# Neural-network predictions (not calculations)

Calculations on Nb3B (space group Pca21) with ML-r2SCAN+rVV10 yield a formation energy per atom of -0.4 eV/atom.
With ML-r2SCAN+U, we obtain for monoclinic Ba₃Sr₃Mg₂Mo₄O₁₈ (space group C2/m, monoclinic) (remark: without LO-TO splitting) a maximum zone-center phonon frequency (no LO-TO splitting) of 825 cm⁻¹.
Calculations on La(111) on CaWO₄(001) with ML-r2SCAN+rVV10 with HSE06 band edges yield an n-SBH of 0.8 eV.
With ML-HSE06 + SOC, we obtain for Ge0.90625Sn0.09375/Zn0.5625Cd0.4375S on Sn(001) (remark: this method failed a lab check) a barrier height for electrons going from Ge₀.₉₀₆₂₅Sn₀.₀₉₃₇₅ to Zn₀.₅₆₂₅Cd₀.₄₃₇₅S of 0.2 eV.
Calculations on a film of P6₃/mmc Ti₂AlN(0001) on F4̄3m GaN(110), fit 2 with ML-r2SCAN+rVV10 with HSE06 band edges (remark: this method failed a lab check) yield an n-SBH of 0.5 eV.
Calculations on the (105) facet of tetragonal MgZrSb (space group I4/mmm, tetragonal) with ML-r2SCAN+rVV10 yield a surface energy σ of 1.1 J/m^2.
Calculations on the (001) surface of Ca5Ag2Bi (space group I4/mcm) with ML-r²SCAN yield a surface energy σ of 0.5 J/m^2.
With ML-r2SCAN with HSE06's shift, we obtain for amorphous Zn44Ta39Nb17 oxide (remark: a learned potential made the glass; this method failed a lab check) an estimated Tauc optical gap of 4.4 eV.
Calculations on a-In₀.₇Pr₀.₃O₀.₉₁N₀.₃₉ on 4H-SiC with ML-r2SCAN with hybrid band edges (remark: a learned potential made the glass; this method failed a lab check; 4f levels left out) yield a CBO (barrier for electrons) of -1.8 eV.
With ML-HSE, we obtain for Nd3AsTe3 (space group R3c) a formation energy per atom of -1.7 eV/atom.
With ML-RPBE, we obtain for the (010) surface of LaAl2As3 (space group Cmc21) a ΔE_N (RPBE) of 0.7 eV.
Calculations on MoN on amorphous HfSiO4 with ML-r²SCAN (remark: a learned potential made the glass; this method failed a lab check) yield a Φm,eff of 4.4 eV.
Calculations on trigonal KBa₂Nb₂MoO₉ (space group P3̄m1, trigonal) (at 300 K) with ML-r²SCAN yield an isotope-pure lattice thermal conductivity (LTC) of 7 W/(m·K).
Calculations on the InₓGa₁₋ₓSb (x = 0.6875)–InSb heterointerface (substrate: In₀.₅₆₂₅Ga₀.₄₃₇₅Sb(001)) with ML-HSE06 + SOC (remark: this method failed a lab check) yield a barrier height for holes going from In₀.₆₈₇₅Ga₀.₃₁₂₅Sb to InSb of -0.1 eV.
Calculations on a neutral germanium vacancy (V_Ge) in monoclinic Na₃PaGe₂S₆ (space group C2/m, monoclinic) (Ge-rich) with ML-r²SCAN yield a formation energy of 1.6 eV.
With ML-r2SCAN+rVV10, we obtain for tetragonal In₉GaSb₂As₈ (space group P4̄, tetragonal) a formation energy per atom of -0.3 eV/atom.
Calculations on monoclinic GaTi₅S₈ (space group Cm, monoclinic) with ML-PBEsol + SOC yield a resistivity ρ at 300 K of 157 micro-ohm cm.
Calculations on crystalline W3Ir on amorphous Al2O3 with ML-r²SCAN (remark: a learned potential made the glass; this method failed a lab check) yield a Φm,eff of 4.6 eV.
Calculations on technetium on the titanium site (Tc_Ti) in monoclinic Mg₂TiO₄ (space group C2/m, monoclinic) with an ML model of the study of a defect (r2SCAN, against HSE06's band edges) (remark: further charges may be stable) yield an E_f(defect) at EF = (EV + EC)/2 for the most favorable chemical potentials of -0.2 eV.
Calculations on amorphous 68ZnO–27GeO₂–5SnO₂ (mol%) with ML-r²SCAN (remark: a learned potential made the glass) yield a static relative permittivity of 12.
Calculations on tetragonal LuAsO₄ (space group I4₁md, tetragonal) with ML-HSE yield a static dielectric constant ε0 of 20.
With ML-r²SCAN, we obtain for hexagonal HfZrNi (space group P6₃/mmc, hexagonal) a formation energy per atom of -0.2 eV/atom.
Calculations on amorphous 65.5ZrO₂–19Ta₂O₅–15.5SiO₂ (mol%) with ML-r2SCAN with HSE06's shift (remark: a learned potential made the glass; this method failed a lab check) yield an estimated Tauc optical gap of 4.9 eV.
Calculations on amorphous 47.1La₂O₃–52.9HfO₂ (mol%) with ML-r2SCAN+rVV10 (remark: a learned potential made the glass) yield a gravimetric density of 7.3 g cm⁻³.
With ML-r2SCAN+rVV10, we obtain for Pd(111) on C54-structured TiSi₂(010) (remark: this method failed a lab check) a work of interfacial separation per unit area of 4.3 J/m^2.
Calculations on the (103) facet of tetragonal Cs₃TaP₈ (space group I4/mcm, tetragonal) with ML-r²SCAN yield a surface energy σ of 0.1 J/m^2.
With ML-HSE06 + SOC, we obtain for the In₀.₅₆₂₅Al₀.₁₈₇₅Ga₀.₂₅As₀.₄₃₇₅P₀.₅₆₂₅–CdS heterointerface (substrate: GaAs(001)) (remark: this method failed a lab check) a barrier height for electrons going from In₀.₅₆₂₅Al₀.₁₈₇₅Ga₀.₂₅As₀.₄₃₇₅P₀.₅₆₂₅ to CdS of -0.6 eV.
Calculations on nitrogen on the sulfur site (N_S) in hexagonal GaS (space group P6₃/mmc, hexagonal) (in the growth that favours it most) with ML-r2SCAN+rVV10 with HSE06 band edges (remark: further charges may be stable) yield a ΔHf (EF = E_VBM + Eg/2) of 1.5 eV.
Calculations on a native nitrogen interstitial (Nᵢ) in cubic Hf₃N₄ (space group I4̄3d, cubic) with ML-r2SCAN with HSE06 band edges (remark: further charges may be stable) yield an acceptor ionization energy (0/−1) of 0.7 eV.
Calculations on the (011) facet of orthorhombic Tl₃SbS₄ (space group Pnma, orthorhombic) (from the bulk band edges) with ML-r2SCAN+rVV10 yield a valence band maximum below the vacuum level of 5.2 eV.
Calculations on AgC4NH3O (space group P21/c) with ML-r2SCAN+rVV10 yield an electron effective mass m* of 3 m0.
With ML-r2SCAN with HSE06 band edges, we obtain for VAu₂ in contact with GaAs(001) (remark: this method failed a lab check) an n-SBH of 0.7 eV.